W4Ge3 in Pc, (010) surface / ML-DFT (r2SCAN) / vacuum work function 4.57 eV